Rough figures, taken from calculations and perturbed at random

| crystal | space group | case | theory | remark | result |
|---|---|---|---|---|---|
| monoclinic HfO2 | P21/c | F-on-O substitution with a vacancy left by a missing Hf atom as its nearest neighbour | approximate HSE06 | the host may rearrange around F_O–v_Hf(-1) | -1/-3 thermodynamic level (from VBM) 2.08 eV |
| 4H-SiC | - | single C atom replacing Si directly beside a single Ga atom replacing Si | approximate HSE06 | - | Fermi-level-dependent binding energy at the valence band's top 0.01 eV |